## monoclinic titanium vanadium gallium carbide (Ti₂VGaC) in Pm, monoclinic
ML-r2SCAN results
formation enthalpy: -0.65 eV/atom

## tetragonal O₂AgGe₈ in P4/mmm, tetragonal
ML-r2SCAN results
formation enthalpy: -0.20 eV/atom

## triclinic Pd₂SiS₁₂ in P1, triclinic
ML-r2SCAN+rVV10 results
formation enthalpy: -0.21 eV/atom

## monoclinic N₃S₄O₂F in P2₁/c, monoclinic
ML-r2SCAN+rVV10 results
formation enthalpy: -0.22 eV/atom

## AgAsO2 in C2
ML-r2SCAN results
formation enthalpy: -0.89 eV/atom

## hexagonal ordered B₂Mo₀.₅W₀.₅ in P6₃mc, hexagonal
ML-r2SCAN results
formation enthalpy: -0.36 eV/atom

## orthorhombic Hg₂ZnTe₂S in Imm2, orthorhombic
ML-r2SCAN+rVV10 results
formation enthalpy: -0.31 eV/atom

## rhombohedral lithium thallium titanium oxide (Li₆Tl₂TiO₆) in R3̄, rhombohedral
ML-r2SCAN results
formation enthalpy: -2.01 eV/atom

## GaSn4H3Se in P21/m
ML-r2SCAN results
formation enthalpy: -0.09 eV/atom

## orthorhombic BaCu₈Si₃Se₉S₃ in Immm, orthorhombic
ML-r2SCAN+rVV10 results
formation enthalpy: -0.52 eV/atom

## TaF2I2 in Immm
ML-r2SCAN+rVV10 results
formation enthalpy: -2.03 eV/atom

## trigonal Al-Rb-Ga compound AlRbGa in P3m1, trigonal
ML-r2SCAN results
formation enthalpy: -0.08 eV/atom

## rhombohedral scandium holmium fluoride (ScHoF₆) in R3̄, rhombohedral
ML-r2SCAN results
formation enthalpy: -3.92 eV/atom

## orthorhombic La₅Co₆F₄S₇ in Imma, orthorhombic
ML-r2SCAN results
formation enthalpy: -2.03 eV/atom

## tetragonal Ag₂CdGeS₄ in I4̄2m, tetragonal
ML-r2SCAN results
formation enthalpy: -0.44 eV/atom

## cubic potassium protactinium oxide (KPaO₃) in Pm3̄m, cubic
ML-HSE06 results
formation enthalpy: -3.25 eV/atom

## monoclinic Ga₇P₇H₃Cl₃ in Cm, monoclinic
ML-r2SCAN+rVV10 results
formation enthalpy: -0.58 eV/atom

## Na5InSe3 in Pnma
ML-r2SCAN+rVV10 results
formation enthalpy: -1.09 eV/atom

## Y3Ir2Ge4 in C2/m
ML-r2SCAN results
formation enthalpy: -0.91 eV/atom

## orthorhombic Nd-Au-Ga compound Nd₃Au₄Ga₄ in Immm, orthorhombic
ML-revTPSS results
formation enthalpy: -0.73 eV/atom

## orthorhombic YNbVSi₄N₉ in Pmn2₁, orthorhombic
ML-r2SCAN results
formation enthalpy: -1.33 eV/atom

## tetragonal Nb-Pt-Al compound NbPt₅Al in P4/mmm, tetragonal
ML-r2SCAN results
formation enthalpy: -0.82 eV/atom

## tetragonal Yb-V-Zn-Pt compound YbV₂ZnPt₉ in P4/m, tetragonal
ML-r2SCAN results
formation enthalpy: -0.65 eV/atom

## Rb2TlTa6Br18 in R-3
ML-r2SCAN+rVV10 results
formation enthalpy: -1.20 eV/atom